Estimates for ideal, clean interfaces

estimated r2SCAN+rVV10 gives I4/mmm HfH2(112) on Pm-3m TmIn3(100) a work of separation of 2.13 J/m².

estimated r2SCAN+rVV10 predicts that B₁₃C₂(01-12)/InGa₃N₄(010) [wurtzite (11-20)] (remark: this method failed a lab check: work of separation) has a work of separation of 3.62 J/m².

estimated r2SCAN+rVV10 predicts that NdSb(100)/Mo₃Te₄(10-11) has a work of separation of 0.84 J/m².

estimated r2SCAN+rVV10 predicts that NbSe₂(0001)/1T'-MoTe₂(001) has a work of separation of 0.33 J/m².

estimated r2SCAN+rVV10 gives Fm-3m Pt(111) on R-3 CaMgC2O6(10-11) (remark: this method failed a lab check: work of separation) a work of separation of 0.58 J/m².

estimated r2SCAN+rVV10 gives PdCoO₂(0001)/MoP₂(111) a work of separation of 4.38 J/m².

estimated r2SCAN+rVV10 predicts that Nb₃Ge(100)/Hf(10-10) has a work of separation of 4.49 J/m².

estimated r2SCAN+rVV10 predicts that Fm-3m Ir(111) on C2/m ZnV2O6(10-1) (remark: this method failed a lab check: work of separation) has a work of separation of 1.22 J/m².

estimated r2SCAN+rVV10 gives LaPd₃(111)/Ba₃As₂O₈(0001) (remark: this method failed a lab check: work of separation) a work of separation of 1.19 J/m².

estimated r2SCAN+rVV10 gives P4/mmm Sr2Nb5O9(001) on I4/mcm Zr2Si(001) a work of separation of 2.82 J/m².

estimated r2SCAN+rVV10 gives Nb₂AlC(0001)/CuAlTe₂(103) (remark: this method failed a lab check: work of separation) a work of separation of 2.76 J/m².

estimated r2SCAN+rVV10 predicts that BiSe₂(100)/ZnTe(100) has a work of separation of 0.66 J/m².

estimated r2SCAN+rVV10 predicts that F-43m TiPtSn(110) on Cmcm La3TaO7(001) has a work of separation of 1.69 J/m².

estimated r2SCAN+rVV10 predicts that Hf(0001)/TaSi₂(0001) (remark: this method has passed no lab check, and failed one on pairs that react) has a work of separation of 4.51 J/m².

estimated r2SCAN+rVV10 predicts that Ir₂P(100)/Al(100) has a work of separation of 6.47 J/m².

estimated r2SCAN+rVV10 gives P6/mmm YSi2(11-20) on P4/mmm MnPt(110) a work of separation of 3.19 J/m².

estimated r2SCAN+rVV10 gives Ca(100)/Ta(110) a work of separation of 1.94 J/m².

estimated r2SCAN+rVV10 predicts that Os(0001)/Nb₃Sn(100) has a work of separation of 4.7 J/m².

estimated r2SCAN+rVV10 predicts that tetragonal MoO₂(100)/Y₃GaO₆(110) (remark: this method failed a lab check: work of separation) has a work of separation of 0.99 J/m².

estimated r2SCAN+rVV10 gives Pm-3m Fe4N(110) on P4/mbm Mo3B2(110) a work of separation of 5.27 J/m².

estimated r2SCAN+rVV10 predicts that Y₂BiO₂(001)/MgO(100) (remark: this method failed a lab check: work of separation) has a work of separation of 0.47 J/m².

estimated r2SCAN+rVV10 predicts that Fm-3m Al(110) on I41md NbP(101) has a work of separation of 2.38 J/m².

estimated r2SCAN+rVV10 gives Li₂O(111)/CdCl₂(0001) a work of separation of 0.23 J/m².

estimated r2SCAN+rVV10 gives P63/mmc Co(0001) on Pm-3m Sc3InN(111) a work of separation of 3.85 J/m².